Crystal  Space group  Method  Intensity reflection coefficient at 450 nm [%]
GaIrV6  No. 200  ML-r²SCAN  58.8
Bi4Ga5Zn2  No. 10  ML-r2SCAN+rVV10  76.2
Ti5Zn4  P63/mcm  ML-r²SCAN  49.9
In2Pt3Sr2  No. 63  ML-r²SCAN  45.9